Machine-learning estimates, not calculations

{"compound": "P42/mnm IrO2(110) on P-3m1 SrMg2As2(0001)", "method": "ML-predicted r²SCAN+rVV10", "remark": "this method failed a lab check: work of separation", "separation work [J m⁻²]": 1.97}
{"compound": "hexagonal InGaO3(0001)/rhombohedral B6P(0001) stack", "method": "ML-predicted r²SCAN+rVV10", "separation work [J m⁻²]": 3.12}
{"compound": "Cmcm YSi(010) on P4/nmm Ta2Se(001)", "method": "ML-predicted r²SCAN+rVV10", "separation work [J m⁻²]": 1.23}
{"compound": "cubic Th(111)/SiC(110) [F-43m] stack", "method": "ML-predicted r²SCAN+rVV10", "remark": "this method failed a lab check: work of separation", "separation work [J m⁻²]": 3.32}
{"compound": "P63/mmc Co(0001) on P63/mmc Ti(10-10)", "method": "ML-predicted r²SCAN+rVV10", "separation work [J m⁻²]": 4.91}
{"compound": "cubic Ni(111)/tetragonal GeO2(100) stack", "method": "ML-predicted r²SCAN+rVV10", "remark": "this method failed a lab check: work of separation", "separation work [J m⁻²]": 1.11}
{"compound": "tetragonal Pa(101)/cubic Cs2PbCl6(100) stack", "method": "ML-predicted r²SCAN+rVV10", "remark": "this method failed a lab check: work of separation", "separation work [J m⁻²]": 1.6}
{"compound": "P-3m1 TiSe2(0001) on Pm-3m SmRh(110)", "method": "ML-predicted r²SCAN+rVV10", "separation work [J m⁻²]": 1.62}
{"compound": "hexagonal NbSi2(0001)/trigonal MgI2(0001) stack", "method": "ML-predicted r²SCAN+rVV10", "remark": "this method failed a lab check: work of separation", "separation work [J m⁻²]": 0.41}
{"compound": "cubic Fe3O4(100)/cubic Ti3AlN(100) stack", "method": "ML-predicted r²SCAN+rVV10", "separation work [J m⁻²]": 4}
{"compound": "P-6m2 WN(0001) on Pnnm CuSe2(010)", "method": "ML-predicted r²SCAN+rVV10", "separation work [J m⁻²]": 3}
{"compound": "NiAl(110) on top of ZrN(110)", "method": "ML-predicted r²SCAN+rVV10", "remark": "this method has passed no lab check, and failed one on pairs that react", "ideal work of separation (W_sep) [J m⁻²]": 2.88}